A fitted model's guesses for possibly hypothetical materials.

With ML-r²SCAN+rVV10, we obtain for orthorhombic AgCl3CsNa [Pma2] a bulk modulus of 21.3 GPa.

With ML-r²SCAN+rVV10, we obtain for the In(110)/ScTaO4(11-1) interface (remark: this method failed a lab check) an ideal work of separation of 0.47 J/m².

With ML-DFT-r2SCAN, we obtain for monoclinic GeLiN4ScSi [Pc] a predicted E_g of 3.87 eV.

Calculations on the (210) surface of As2O3F4 [Pcca] with ML-r²SCAN+rVV10 yield a surface energy σ of 0.20 J/m².

Calculations on the Pt(100)/monolayer GeS junction with ML-r²SCAN+rVV10 with HSE06 band edges (remark: this method failed a lab check) yield an electron injection barrier of 0.97 eV.

With ML-DFT-r2SCAN, we obtain for amorphous SiO2/HfO2 with an oxide layer of 50% In and 50% Nb (remark: a learned potential made the glass; this method failed a lab check; the HfO2 is largely crystalline) a threshold voltage shift of -0.139 V.

With ML-DFT-r2SCAN, we obtain for the (311) surface of ZrVTc2 [Fm-3m] a workfunction of 3.70 eV.

Calculations on the InAs0.3125P0.6875–In0.8125Al0.1875P heterointerface (substrate: In0.6875Ga0.3125As(001)) with ML-HSE06 + SOC (remark: this method failed a lab check) yield a conduction band offset E_c(In0.8125Al0.1875P) − E_c(InAs0.3125P0.6875) of 0.38 eV.

With ML-r²SCAN+rVV10 with HSE06 band edges, we obtain for a film of RuAl(110) on β-gallia-type Ga2O3(100) an electron injection barrier of 0.32 eV.

Calculations on interstitial B (B_i) in orthorhombic Al2B4O9 [Pccn] with ML-r²SCAN with HSE06 band edges (remark: further charges may be stable) yield a (+/0) level relative to the valence band maximum of 4.31 eV.

With ML-r²SCAN+rVV10, we obtain for the InGaZnO4(11-20)/t-HfO2(100) interface (remark: this method failed a lab check) an ideal work of separation of 1.82 J/m².

With ML-r²SCAN+rVV10 with HSE06 band edges, we obtain for the LuS(100)/monoclinic ZrO2(110) interface, coincidence cell 2 (remark: this method failed a lab check) an electron injection barrier of 0.52 eV.